Estimated by a model fitted to DFT

- TiC(100) on top of ZrIr3(100): ML-r²SCAN+rVV10 work of separation 4.01 J/m²
- PdSi(011) on top of WB2(0001): ML-r²SCAN+rVV10 work of separation 4 J/m²
- ZrN(100) on top of Pd13Te3(100): ML-r²SCAN+rVV10 work of separation 3.01 J/m²
- Co2FeGa(100) on top of ZrPtGe(100): ML-r²SCAN+rVV10 work of separation 4.24 J/m²
- Hf2Ge(112) on top of Cu2O(111): ML-r²SCAN+rVV10 (remark: this method failed a lab check: work of separation) work of separation 3.27 J/m²
- B-terminated aluminium diboride-type MgB2(0001) with an Al3Sc(111) overlayer: ML-r²SCAN+rVV10 (remark: this method has passed no lab check, and failed one on pairs that react) work of separation 4.12 J/m²
- TiCoSb(110) on top of CuInSe2(101): ML-r²SCAN+rVV10 work of separation 1.44 J/m²
- Pt2Ge3(100) on top of Lu(10-11): ML-r²SCAN+rVV10 work of separation 4.1 J/m²
- PrOI(001) on top of AlGaN2(100) [wurtzite (11-20)]: ML-r²SCAN+rVV10 work of separation 0.27 J/m²
- Zr2Se(110) on top of ZrTe(10-11): ML-r²SCAN+rVV10 work of separation 2.46 J/m²
- P63/mmc Dy(0001) on Cmcm HfGe2(001): ML-r²SCAN+rVV10 work of separation 2.78 J/m²
- WSi2(001) on top of Nb2B3(111): ML-r²SCAN+rVV10 work of separation 3.65 J/m²